Estimates, from a fitted model

yeah Pt4ClNO6 has an ML-estimated volume per atom of 14.85 Å³
yeah YTlCd has an ML-estimated volume per atom of 26.3 Å³
yeah NaH8C5SClO3 has an ML-estimated volume per atom of 11.09 Å³
yeah CrH10As3O14 has an ML-estimated volume per atom of 10.33 Å³
yeah CrAg1.75Sb5.75Se3.3Te7.7 has an ML-estimated volume per atom of 27.8 Å³
yeah Ag8Sr9S24 has an ML-estimated volume per atom of 22.0 Å³
yeah Ta3LuBa3O12 has an ML-estimated volume per atom of 14.03 Å³
yeah Sr2CuS0.16Mo0.84O6 has an ML-estimated volume per atom of 12.38 Å³